Surrogate-model predictions

Formula, Functional, Remark, Result
P213 RuSi(110) on Im-3 IrSb3(110), ML-predicted r2SCAN+rVV10, -, work of interfacial separation 2.34 J/m²
Be(0001) [P63/mmc]/LaBi(100) [Fm-3m] junction, ML-predicted r2SCAN+rVV10, -, work of interfacial separation 1.41 J/m²
Fm-3m Pt(110) on I41md NbAs(101), ML-predicted r2SCAN+rVV10, -, work of interfacial separation 3.93 J/m²
Cu(111) [Fm-3m]/TaRu(110) [P4/mmm] junction, ML-predicted r2SCAN+rVV10, -, work of interfacial separation 4.09 J/m²
CsH(100) [Fm-3m]/Cs2GeF6(111) [Fm-3m] junction, ML-predicted r2SCAN+rVV10, -, work of interfacial separation 0.21 J/m²
P63/mmc BaAgSb(10-12) on Pnma BaBr2(101), ML-predicted r2SCAN+rVV10, -, work of interfacial separation 0.72 J/m²
TmAu(110) [Pm-3m]/Ta2N(10-10) [P-31m] junction, ML-predicted r2SCAN+rVV10, -, work of interfacial separation 3.04 J/m²
Bi(0001) on YB2(10−11), ML-predicted r2SCAN+rVV10, "this method has passed no lab check, and failed one on pairs that react", work of separation (WoS) 1.26 J/m²
La2O2Te(102) [I4/mmm]/BaH2(100) [Pnma] junction, ML-predicted r2SCAN+rVV10, -, work of interfacial separation 0.86 J/m²
NbN(10-10) [P-6m2]/Co3O4(100) [Fd-3m] junction, ML-predicted r2SCAN+rVV10, this method failed a lab check: work of separation, work of interfacial separation 2.84 J/m²
P-3m1 TiS2(0001) on R-3 CaPtF6(01-12), ML-predicted r2SCAN+rVV10, -, work of interfacial separation 0.21 J/m²
ScPt3(111) [Pm-3m]/NbPd3(112) [I4/mmm] junction, ML-predicted r2SCAN+rVV10, -, work of interfacial separation 4.43 J/m²
SnSe2(0001) [P-3m1]/DyCl3(021) [Cmcm] junction, ML-predicted r2SCAN+rVV10, -, work of interfacial separation 0.12 J/m²
Al2O3(100) [C2/m]/TiPtGe(110) [F-43m] junction, ML-predicted r2SCAN+rVV10, -, work of interfacial separation 0.94 J/m²
Ca(111) on PtSi(111), ML-predicted r2SCAN+rVV10, "this method has passed no lab check, and failed one on pairs that react", work of separation (WoS) 2.65 J/m²
CuS2(110) [Pa-3]/BiInO3(100) [Pna21] junction, ML-predicted r2SCAN+rVV10, this method failed a lab check: work of separation, work of interfacial separation 0.99 J/m²
GaGeTe(0001) [R-3m]/CaAgAs(0001) [P-62m] junction, ML-predicted r2SCAN+rVV10, -, work of interfacial separation 0.43 J/m²
MoSi2(110) [I4/mmm]/LaAlO3(01-12) [R-3c] junction, ML-predicted r2SCAN+rVV10, this method failed a lab check: work of separation, work of interfacial separation 1.47 J/m²
FeAl6(100) [Cmcm]/TiB2(10-12) [P6/mmm] junction, ML-predicted r2SCAN+rVV10, -, work of interfacial separation 3.39 J/m²
Sn(100) on Nb2O5(110), ML-predicted r2SCAN+rVV10, this method failed a lab check: a work of adhesion's change between two substrates, work of separation (WoS) 0.59 J/m²
YRh2(111) [Fd-3m]/LaCd(111) [Pm-3m] junction, ML-predicted r2SCAN+rVV10, -, work of interfacial separation 3.93 J/m²
Nb3Ge(111) [Pm-3n]/As(0001) [R-3m] junction, ML-predicted r2SCAN+rVV10, -, work of interfacial separation 2.79 J/m²
Pt(111) [Fm-3m]/Li2AgSb(110) [F-43m] junction, ML-predicted r2SCAN+rVV10, this method failed a lab check: work of separation, work of interfacial separation 2.73 J/m²
SrCl2(111) [Fm-3m]/Cs2PbCl6(111) [Fm-3m] junction, ML-predicted r2SCAN+rVV10, -, work of interfacial separation 0.18 J/m²
I4/mmm Sr4As2O(001) on Fd-3m MgSc2S4(100), ML-predicted r2SCAN+rVV10, -, work of interfacial separation 0.72 J/m²
BiFeO3(11-20) [R3c]/CuBSe2(101) [I-42d] junction, ML-predicted r2SCAN+rVV10, -, work of interfacial separation 1.16 J/m²
K3OI(100) [Pm-3m]/CaF2(110) [Fm-3m] junction, ML-predicted r2SCAN+rVV10, -, work of interfacial separation 0.95 J/m²
Pb(111) on B-ended Mo2B(001), ML-predicted r2SCAN+rVV10, "this method has passed no lab check, and failed one on pairs that react", work of separation (WoS) 1.6 J/m²
Pt(111) [Fm-3m]/GeO2(110) [P42/mnm] junction, ML-predicted r2SCAN+rVV10, this method failed a lab check: work of separation, work of interfacial separation 1.04 J/m²
ThTe(110) [Pm-3m]/ZnGa2Se4(100) [I-4] junction, ML-predicted r2SCAN+rVV10, this method failed a lab check: work of separation, work of interfacial separation 1.04 J/m²
P6/mmm YCu5(10-10) on P63/mmc Er(10-10), ML-predicted r2SCAN+rVV10, -, work of interfacial separation 3.05 J/m²
Sn2S3(001) [Pnma]/BaSi2O5(100) [Pnma] junction, ML-predicted r2SCAN+rVV10, -, work of interfacial separation 0.26 J/m²